Machine-learning estimates for possibly hypothetical materials (not calculations).

Formula, Symmetry, Theory, Result
BaAu₄In₂Ag, "R3̄m, no. 166", ML-r2SCAN, resistivity times mean free path 16.8 ×10⁻¹⁶ Ω m²
MgAg₂Zn₂, "C2/m, no. 12", ML-r2SCAN, interband ε2 (3 eV) 9.2
Zn0.3125Cd0.6875Se/In0.5Ga0.5As0.8125P0.1875 on InP(001), -, ML-HSE06+SOC, estimated second layer's gap 0.81 eV
BiInS₂, "P3̄m1, no. 164", ML-r2SCAN, permittivity at 633 nm (ε2) 6.0
C₁₅H₁₂Au₃N₃, "R3̄c, no. 167", ML-r2SCAN+rVV10, electron density of states mass 1.87 m_e
KUTaS₆, "P312, no. 149", ML-r2SCAN+SOC, r2SCAN gap with the coupling 0.86 eV
Co₃RhOs₂, "P4/mmm, no. 123", ML-r2SCAN, elastic constant (C12) 155 GPa
La₂PtAu, "P2₁/m, no. 11", ML-r2SCAN, reflectance (550 nm) 42.0 %
Sc₄BMo₈IrN₁₇, "I4/mmm, no. 139", ML-r2SCAN, interband ε2 (1.5 eV) 13.7
LaFe₄Au, "Cmmm, no. 65", ML-r2SCAN, plasmonic quality −ε1/ε2 at 633 nm 0.18
C₁₀H₈Cl₄As₂Hg, "P1̄, no. 2", ML-r2SCAN+rVV10 shifted to the HSE06 gap, onset of direct absorption at 10 per μm 4.14 eV
TaZrB, "Cmcm, no. 63", ML-r2SCAN, width of hyperbolic range 0.000 eV